Estimates for ideal, clean interfaces

ML-estimated r²SCAN+rVV10 predicts that ScRh3 (110) (Pm-3m)/Zn (0001) (P63/mmc) has a work of separation per unit area of 3.65 J/m².
ML-estimated r²SCAN+rVV10 gives Ta2N (10-10) (P-31m)/KBrO3 (11-20) (R3m) (remark: this method failed a lab check: work of separation) a work of separation per unit area of 4.98 J/m².
ML-estimated r²SCAN+rVV10 predicts that Pnma TiB(001) on I-42d AgInSe2(103) (remark: this method failed a lab check: work of separation) has a work of separation per unit area of 2.48 J/m².
ML-estimated r²SCAN+rVV10 predicts that F-43m ZnSe(111)A on R-3m KTbS2(0001) has a work of separation per unit area of 0.33 J/m².
ML-estimated r²SCAN+rVV10 gives Fd-3m LuIr2(111) on R-3 Te4O9(0001) (remark: this method failed a lab check: work of separation) a work of separation per unit area of 3.48 J/m².
ML-estimated r²SCAN+rVV10 predicts that Fm-3m Cu(100) on I41/amd YPO4(110) (remark: this method failed a lab check: work of separation) has a work of separation per unit area of 0.75 J/m².
ML-estimated r²SCAN+rVV10 gives CuAu3 (110) (Pm-3m)/Zr3Te (110) (I-4) a work of separation per unit area of 4.29 J/m².
ML-estimated r²SCAN+rVV10 predicts that F-43m GaSb(110) on F-43m ZrCoBi(110) has a work of separation per unit area of 2.16 J/m².
ML-estimated r²SCAN+rVV10 gives W (110) (Im-3m)/GdGaO3 (100) (Pnma) (remark: this method failed a lab check: work of separation) a work of separation per unit area of 2.3 J/m².
ML-estimated r²SCAN+rVV10 gives TaS3 (10-1) (P21/m)/NbP (103) (I41md) a work of separation per unit area of 0.54 J/m².
ML-estimated r²SCAN+rVV10 gives Zn (10-10) (P63/mmc)/TmIn3 (100) (Pm-3m) a work of separation per unit area of 1.65 J/m².
ML-estimated r²SCAN+rVV10 gives P63/mmc Ru(10-10) on Cmcm ZrSi2(010) a work of separation per unit area of 5.17 J/m².
ML-estimated r²SCAN+rVV10 gives InGaN2 (100) (Pmc21) [wurtzite (11-20)]/SrSnO3 (010) (Pnma) a work of separation per unit area of 3.13 J/m².
ML-estimated r²SCAN+rVV10 gives R-3m RbTmS2(10-11) on C2/m As2Te3(001) a work of separation per unit area of 0.49 J/m².
ML-estimated r²SCAN+rVV10 predicts that P6222 NbGe2(0001) on R-3c Al2O3(0001) (remark: this method failed a lab check: work of separation) has a work of separation per unit area of 1.44 J/m².
ML-estimated r²SCAN+rVV10 predicts that CuAu (101) on top of YVO4 (110) (remark: this method failed a lab check: a work of adhesion's change between two substrates) has an interface separation energy of 0.61 J/m².